Output of a DFT surrogate (not first-principles results).

| Crystal | Space group | System | Functional | Remark | Result |
|---|---|---|---|---|---|
| ZnTe–In<sub>0.375</sub>Al<sub>0.625</sub>As<sub>0.5</sub>Sb<sub>0.5</sub> heterointerface (substrate: In<sub>0.25</sub>Al<sub>0.75</sub>Sb(001)) | - | - | ML-HSE06 + SOC | this method failed a lab check | conduction band offset E<sub>c</sub>(In<sub>0.375</sub>Al<sub>0.625</sub>As<sub>0.5</sub>Sb<sub>0.5</sub>) − E<sub>c</sub>(ZnTe) -0.50 eV |
| a-Ge<sub>52</sub>Se<sub>31</sub>Si<sub>17</sub> | - | - | ML-r2SCAN+rVV10 | a learned potential made the glass | elastic modulus 56 GPa |
| monoclinic CuTl<sub>2</sub>P<sub>2</sub>O<sub>7</sub> | C2/c | (100) facet, from the bulk band edges | ML-DFT-r2SCAN | - | ionization potential (IP) 5.89 eV |
| amorphous Zr33As5Te62 | - | - | ML-r2SCAN+rVV10 | a learned potential made the glass | ρ 5.59 g/cm^3 |
| orthorhombic BiSrF<sub>5</sub> | Pbcm | (111) facet | ML-DFT-r2SCAN | - | surface energy σ 0.46 J m-2 |
| cubic Zn<sub>3</sub>BeS<sub>4</sub> | P-43m | copper-on-beryllium substitution (Cu<sub>Be</sub>) | ML-r2SCAN with HSE06 band edges | further charges may be stable | (0/+) level relative to the valence band maximum 0.32 eV |
| monoclinic Ga<sub>2</sub>CuScTe<sub>2</sub>S<sub>2</sub> | C2 | - | ML-r2SCAN+rVV10 | without LO-TO splitting | highest Γ-point phonon frequency 352 1/cm |
| cubic IrCaBa<sub>2</sub>O<sub>6</sub> | Fm-3m | (110) facet | ML-RPBE | - | H adsorption energy (RPBE) -1.30 eV |